Surrogate-model predictions

* Nb3Au (100) (Pm-3n)/ZnTiO3 (10-14) (R-3) interface: ML-r2SCAN+rVV10 (remark: this method failed a lab check: work of separation) work of separation 2.3 J/m2
* Cmce CoGe2(201) on P-421c Pd4S(100): ML-r2SCAN+rVV10 work of separation 3.2 J/m2
* HgIn (10-14) (R-3m)/KCuO2 (110) (Cmcm) interface: ML-r2SCAN+rVV10 (remark: this method failed a lab check: work of separation) work of separation 0.8 J/m2
* CaGeN2 (001) (I-42d)/SrMg2As2 (0001) (P-3m1) interface: ML-r2SCAN+rVV10 work of separation 1.3 J/m2
* La (0001) (P6_3/mmc)/BAs (111)B (F-43m) interface: ML-r2SCAN+rVV10 (remark: this method failed a lab check: work of separation) work of separation 2.5 J/m2
* NdTe (100) (Fm-3m)/YSe (100) (Fm-3m) interface: ML-r2SCAN+rVV10 work of separation 0.6 J/m2
* BeS (111)A (F-43m)/BN (0001) (P6_3/mmc) interface: ML-r2SCAN+rVV10 work of separation 0.4 J/m2
* Bi4O7 (010) (P-1)/Cu2HgSiSe4 (010) (Pmn2_1) interface: ML-r2SCAN+rVV10 work of separation 0.4 J/m2